Estimated by a model fitted to DFT

1. NaBr (110) deposited on AlSb (110): estimated r2SCAN+rVV10 separation work 0.65 J m⁻²
2. ZnSnP$_2$ (110) deposited on InGaP$_2$ (112) [zincblende (110)]: estimated r2SCAN+rVV10 separation work 1.87 J m⁻²
3. P-421c Pd4Se(110) on I4/mmm NbGa3(001): estimated r2SCAN+rVV10 separation work 3.51 J m⁻²
4. K$_3$Sb (10$\bar{1}$1) deposited on CaMg$_2$N$_2$ (0001): estimated r2SCAN+rVV10 separation work 0.39 J m⁻²
5. Pm-3m YbIn(111) on Pm-3m ScRh3(100): estimated r2SCAN+rVV10 separation work 3.43 J m⁻²
6. NbPd$_3$ (001) deposited on Ta$_2$GaC (0001): estimated r2SCAN+rVV10 separation work 5.49 J m⁻²
7. YSi (111) deposited on KNdTe$_2$ (10$\bar{1}$1): estimated r2SCAN+rVV10 (remark: this method failed a lab check: work of separation) separation work 0.61 J m⁻²
8. R-3m KSmS2(10-11) on P63/mmc BaAgSb(10-12): estimated r2SCAN+rVV10 separation work 0.57 J m⁻²